According to ML-DFT (r2SCAN), tetragonal BaCd2Ag2 [I4/mmm, tetragonal] (remark: without LO-TO splitting) has an ω_max(Γ) of 137 cm-1.